Estimates, from a fitted model

For each compound: ML-estimated lattice parameter a [Angstrom]; ML-estimated ΔH_f [eV/atom]; ML-estimated atomic volume Ω [Å³/atom]; ML-estimated Debye θ [K]
CsBa3B [P63/mmc], 7.69 -0.09 54 95
ErCdCuP2 [P-3m1], 4.074 -0.79 19.4 300
BSPt [P2_13], 4.793 -0.36 13.4 380
SrCu1.75P1.4Sb0.6 [I4/mmm], 4.236 -0.61 19.0 280
Rb6Eu4Os6O19 [R-3], 6.39 -1.9 15.2 300